Estimated by a model fitted to DFT

Crystal  Method  Remark  Result
cubic TmAu(111) on top of tetragonal SrS2(001)  surrogate r2SCAN+rVV10  this method failed a lab check: work of separation  ideal work of separation (W_sep) 2.53 J/m^2
cubic HfW2(111) on top of hexagonal Co(10-10)  surrogate r2SCAN+rVV10  -  ideal work of separation (W_sep) 4.79 J/m^2
rhombohedral RbTbSe2(10-14) on top of tetragonal InGaSb2(100) [zincblende (110)]  surrogate r2SCAN+rVV10  -  ideal work of separation (W_sep) 0.39 J/m^2
P63mc CdSe(11-20) on F-43m GaSb(110)  surrogate r2SCAN+rVV10  -  ideal work of separation (W_sep) 0.48 J/m^2
body-centered cubic W(111) on top of rhombohedral Ca2AsI(10-11)  surrogate r2SCAN+rVV10  this method failed a lab check: work of separation  ideal work of separation (W_sep) 1.51 J/m^2
monoclinic Ni3Sn4(100) on top of cubic PtSn2(111)  surrogate r2SCAN+rVV10  -  ideal work of separation (W_sep) 1.95 J/m^2
t-ZrO2(100) on top of rhombohedral Bi2Te2S(0001)  surrogate r2SCAN+rVV10  -  ideal work of separation (W_sep) 0.46 J/m^2
cubic LaRu2(111) on top of rhombohedral Sr3P2O8(0001)  surrogate r2SCAN+rVV10  this method failed a lab check: work of separation  ideal work of separation (W_sep) 1.32 J/m^2
Ru(0001) bonded to Mo2C(101) (ζ-Fe2N type)  surrogate r2SCAN+rVV10  this method has passed no lab check, and failed one on pairs that react  separation work 4.56 J/m^2
orthorhombic PdGe(011) on top of tetragonal Mo2N(001)  surrogate r2SCAN+rVV10  -  ideal work of separation (W_sep) 2.49 J/m^2
tetragonal Hf2Si(001) on top of B1 CdO(100)  surrogate r2SCAN+rVV10  this method failed a lab check: work of separation  ideal work of separation (W_sep) 4.29 J/m^2
fcc Cu(111) on top of cubic PrB6(111)  surrogate r2SCAN+rVV10  -  ideal work of separation (W_sep) 2.19 J/m^2
orthorhombic Ag3Sn(001) on top of orthorhombic Ba3P4(010)  surrogate r2SCAN+rVV10  this method failed a lab check: work of separation  ideal work of separation (W_sep) 0.87 J/m^2
I4/mmm In(001) on P63/mmc Os(10-10)  surrogate r2SCAN+rVV10  -  ideal work of separation (W_sep) 2.92 J/m^2
monoclinic LuTaO4(010) on top of rhombohedral MgAl2Se4(0001)  surrogate r2SCAN+rVV10  -  ideal work of separation (W_sep) 0.28 J/m^2
trigonal Ni2In3(01-11) on top of MgCu2-type YNi2(111)  surrogate r2SCAN+rVV10  -  ideal work of separation (W_sep) 2.92 J/m^2
cubic YMg(111) on top of cubic HfW2(111)  surrogate r2SCAN+rVV10  -  ideal work of separation (W_sep) 4.29 J/m^2
orthorhombic AlGaN2(100) [wurtzite (11-20)] on top of layered perovskite Ca3Ti2O7(110)  surrogate r2SCAN+rVV10  -  ideal work of separation (W_sep) 2.59 J/m^2
Cmcm Zr3AlN(001) on F-43m BAs(111)B  surrogate r2SCAN+rVV10  this method failed a lab check: work of separation  ideal work of separation (W_sep) 2.98 J/m^2
hexagonal Ru(10-10) on top of TaN(10-10) (P-62m)  surrogate r2SCAN+rVV10  -  ideal work of separation (W_sep) 4.65 J/m^2
body-centered cubic Na(110) on top of α-Tl(10-11)  surrogate r2SCAN+rVV10  -  ideal work of separation (W_sep) 0.82 J/m^2
B35 CoSn(0001) on top of hexagonal Mg(10-10)  surrogate r2SCAN+rVV10  -  ideal work of separation (W_sep) 2.44 J/m^2
Ag(111) bonded to Ti-ended CaTiO3(010) (orthorhombic perovskite type)  surrogate r2SCAN+rVV10  this method failed a lab check: a work of adhesion's change between two substrates  separation work 0.8 J/m^2
orthorhombic RuB2(110) on top of hexagonal Ti2GaC(0001)  surrogate r2SCAN+rVV10  -  ideal work of separation (W_sep) 5.59 J/m^2